Output of a DFT surrogate for materials that may not exist:

Calculations on Bi6Al3BSb2S12 in R-3m, No. 166 with ML-r2SCAN+rVV10 yield a net magnetization of 0.000 μB per atom.